A fitted model's guesses

When melt-quenched amorphous Si0.73Al0.15Sr0.12O0.372N0.956 is calculated with ML-r2SCAN with HSE06's shift (remark: a learned potential made the glass; this method failed a lab check), the predicted Tauc optical gap is 4.7 eV. We ran ML-r2SCAN on a learned potential's paths on V_Lu migration in LuNbO4 (lutetium orthoniobate) (P2/c) (ion charge: 3, path: the easiest) and found that its diffusion barrier is 2.7 eV. We ran ML-r²SCAN on Sr2TiCuRhAu (P21/m) and found that its E_f is -0.4 eV/atom. When BaYbAgTe3 (P-1) is calculated with ML-r2SCAN+rVV10, the E_f is -1.4 eV/atom. We ran ML-HSE06 + spin-orbit coupling on the interface of SiSn (Sn content 6.25%) with SiGe (Ge content 40.625%) on a (001) Si0.78125Ge0.21875 substrate (remark: this method failed a lab check) and found that its electron barrier from Si0.9375Sn0.0625 into Si0.59375Ge0.40625 is 0.2 eV. When melt-quenched amorphous (SiO2)0.649(MgO)0.287(B2O3)0.064 is calculated with ML-r2SCAN with HSE06's shift (remark: a learned potential made the glass; this method failed a lab check), the predicted Tauc optical gap is 6.5 eV. When the interface of InAs with In0.8125Al0.1875As0.6875P0.3125 on a (001) In0.4375Ga0.5625As substrate is calculated with ML-HSE06 + spin-orbit coupling (remark: this method failed a lab check), the electron barrier from InAs into In0.8125Al0.1875As0.6875P0.3125 is 0.4 eV. We ran ML-r²SCAN on Zr8In (Pmn21) and found that its predicted bandgap is 0.0 eV. We ran ML-r2SCAN with HSE06 band edges on the Ni3Sn4/ZnS(001) interface (remark: this method failed a lab check) and found that its n-type SBH is 1.5 eV. We ran ML-HSE on an antimony-for-tin substitution (Sb_Sn) in ZnIn2SnP4 (I-42m) (remark: further charges may be stable) and found that its (0/−) defect level above the top of the valence band is 1.6 eV. When melt-quenched amorphous (HfO2)0.586(Al2O3)0.149(ZrO2)0.207(SiO2)0.057 is calculated with ML-r²SCAN (remark: a learned potential made the glass), the static dielectric constant is 16. We ran ML-HSE on Cs2CdSnCl6 (R3) and found that its predicted bandgap is 2.9 eV. We ran ML-rev-vdW-DF2 on NaLi2SF (P3m1) and found that its predicted bandgap is 3.4 eV. We ran ML-r2SCAN+U+rVV10 on BaNb2F12 (C2/c) and found that its E_f is -3.5 eV/atom. We ran ML-r2SCAN with HSE06's shift on amorphous Ta44Si36Al12Zr8 oxide (remark: a learned potential made the glass; this method failed a lab check) and found that its predicted Tauc optical gap is 5.0 eV. We ran ML-r²SCAN on the Sc2HgO4(1 0 0) surface (Pnma) and found that its ionization energy is 6.0 eV. We ran ML-r2SCAN+rVV10 on the Gd2Bi4S8Te(0 0 1) surface (I4/mmm) and found that its ionization energy is 5.5 eV. We ran ML-r2SCAN with HSE06 band edges on TiB2 on GaN(10-10) (remark: this method failed a lab check) and found that its n-type SBH is 0.8 eV. We ran ML-r²SCAN on the Hf4Fe7Ge6(1 1 0) surface (Im-3m) and found that its surface energy is 1.9 J/m². When melt-quenched amorphous La0.46Si0.33Ti0.21O0.96N0.54 is calculated with ML-r²SCAN (remark: a learned potential made the glass), the ΔE_form is -2.6 eV/atom. We ran ML-r²SCAN on the V7Pt(1 1 1) surface (Im-3m) and found that its surface energy is 3.0 J/m². We ran ML-r²SCAN on the Mg4Li6OF12(4 1 1) surface (I-43m) (from the bulk band edges) and found that its ionization energy is 6.7 eV. We ran ML-r²SCAN on ordered Ba1.5Ca0.5NF (Cm) and found that its clamped-ion dielectric permittivity ε(∞) is 4.8. We ran ML-HSE on the Tl2Ti(IO3)6(01-15) surface (R-3) (from the bulk band edges) and found that its ionization energy is 7.3 eV.